Learned estimates of DFT results for known or invented materials.

ML-r²SCAN predicts that Sr6Bi2Al12O27 in R3 (300 K) has an isotopically pure lattice thermal conductivity of 1.5 W/(m K). ML-r²SCAN gives B2CN2 in P3m1 an electron effective mass of 0.5 electron masses. ML-r2SCAN with HSE06's shift gives a-(ZnO)0.72(HfO2)0.23(WO3)0.05 (remark: a learned potential made the glass; this method failed a lab check) an estimated Tauc gap of 3.5 eV. ML-HSE06 predicts that CuAlTaSe4 in P2/m has an estimated band gap of 0.0 eV. ML-r²SCAN gives Y8NbIn2Mo5 in Cmmm a plasma frequency of 2.8 eV. ML-r2SCAN with hybrid band edges gives Ga0.8Zr0.2O1.6 deposited on GaN (remark: a learned potential made the glass; this method failed a lab check) an electron barrier of 0.7 eV. ML-r2SCAN with HSE06's shift gives a-La0.43Si0.32Mg0.25O0.849N0.457 (remark: a learned potential made the glass; this method failed a lab check) an estimated Tauc gap of 3.8 eV. ML-r²SCAN predicts that Co3SnSi(212) surface in Pmmm has a surface energy of 1.5 J/m². ML-HSE06 with spin–orbit coupling predicts that the InGaAs (37.5% In)/GaAsP (31.25% P) heterojunction on a (001) Al0.375Ga0.625As substrate (remark: this method failed a lab check) has an electron barrier from the first layer into the second of 0.5 eV. ML-r2SCAN+rVV10 predicts that a-Ti48Sn9P5Se38 (at.%) (remark: a learned potential made the glass) has a density of 5.0 g/cm³. ML-r²SCAN predicts that a neutral missing Al atom in ZrNi13Pd2Al4 in P4/mmm (aluminum chemical potential at its upper limit) has a formation energy of 3.4 eV. ML-PBEsol predicts that Ca4Zr3Sc9Te24 in Fmm2 has a formation energy of -1.2 eV per atom.